Neural-network predictions for real and hypothetical materials (not calculations).

Crystal & Space group & Case & Functional & Formation energy [eV] \\
\hline
Ti$_{6}$RuTe$_{2}$ & P$\bar{6}$2m & neutral Te-site vacancy, Te-rich & ML-r²SCAN & 3.8 \\
Zn$_{5}$Ta$_{3}$N$_{8}$ & R$\bar{3}$m & neutral N-site vacancy, N-rich & ML-r²SCAN & 1.1 \\
Np$_{3}$FeRh$_{2}$C$_{6}$ & P$\bar{3}$m1 & neutral C-site vacancy, C-rich & ML-r²SCAN & 0.7 \\
Zr$_{4}$Ga$_{3}$Ge & Pmma & neutral Ga-site vacancy, Ga-rich & ML-r²SCAN & 2.4 \\
CdZnSeS & Pmn21 & neutral S vacancy, S-rich & ML-r²SCAN & 3.2 \\
diiron carbide & I4/mcm & neutral Fe-site vacancy, Fe-rich & ML-r²SCAN & 1.6 \\
Ti$_{14}$H$_{12}$FeI$_{5}$O$_{8}$ & Aea2 & neutral I-site vacancy, I-rich & ML-r2SCAN+rVV10 & 2.2 \\
Cu$_{4}$Mn$_{4}$Ti$_{7}$TaO$_{24}$ & R3 & neutral O-site vacancy, O-rich & ML-r²SCAN & 4.4 \\
V$_{3}$AlN & Pm$\bar{3}$m & neutral N-site vacancy, N-rich & ML-r²SCAN & 3.2 \\
La3Y9Bi4O24 & C2/m & neutral Bi vacancy, Bi-rich & ML-r2SCAN+rVV10 & 3.6 \\
Ba$_{2}$MnCeO$_{6}$ & R$\bar{3}$m & neutral O-site vacancy, O-rich & ML-r2SCAN+U & 3.2 \\
EuCuO$_{2}$ & R$\bar{3}$m & neutral O-site vacancy, O-rich & ML-r²SCAN & 4.4 \\
Zr4SiC3 & P63/mmc & neutral C vacancy, C-rich & ML-r²SCAN & 2.0 \\
Sc$_{2}$SnAl & P4/mmm & neutral Sc-site vacancy, Sc-rich & ML-r²SCAN & 1.4 \\
Nb32N3 & P2/m & neutral N vacancy, N-rich & ML-r²SCAN & 3.5 \\
La$_{3}$Ce$_{2}$Y$_{2}$AlO$_{12}$ & P2$_{1}$ & neutral Ce-site vacancy, Ce-rich & ML-r²SCAN & 4.7 \\